ML estimates for known or invented materials (not simulated directly)

Crystal & Space group & Method & Result \\
\hline
MgO$_{4}$PdZn & P$\bar{1}$, No. 2 & ML-DFT (r2SCAN) & C44 68.5 GPa \\
MoP$_{4}$Ti & Cm, No. 8 & ML-DFT (r2SCAN) & energy width ΔE of the hyperbolic window 0.000 eV \\
AgBiMg$_{3}$ & P2$_{1}$/m, No. 11 & ML-DFT (r2SCAN) & product of electrical resistivity ρ and carrier mean free path λ 20.5 ×10⁻¹⁶ Ω m² \\
Mg$_{25}$Se$_{27}$Sn & Imm2, No. 44 & ML-r2SCAN+rVV10 & mean atomic volume 25.6 A^3/atom \\
IrPd$_{5}$Ta$_{6}$ & Immm, No. 71 & ML-DFT (r2SCAN) & mean atomic volume 16.0 A^3/atom \\
Al$_{9}$CoNbRu$_{6}$Sc$_{5}$ & P1, No. 1 & ML-DFT (r2SCAN) & mean atomic volume 15.7 A^3/atom \\
Ga$_{3}$IrZr$_{2}$ & P6$_{3}$/mmc, No. 194 & ML-DFT (r2SCAN) & ε$_{2}$^inter(1.5 eV) 23.8 \\
K$_{2}$Np$_{2}$S$_{6}$U & C2/m, No. 12 & ML-r2SCAN+rVV10 shifted to the HSE06 gap & direct optical absorption onset E$_{onset}$ at 10 μm⁻¹ 2.12 eV \\